# Learned estimates of DFT results

B6H8O4Cu [P-1] was studied in ML-r2SCAN+rVV10, where its hole mass equals 9 m_e.
Within ML-r²SCAN, the (10-10) InP surface [P6_3mc] is found to have an ionization potential of 5.4 eV.